Machine-learning estimates, not calculations

* 3C-SiC, interstitial vanadium diffusion, +2 charge state: ML-estimated r²SCAN migration barrier 2.77 eV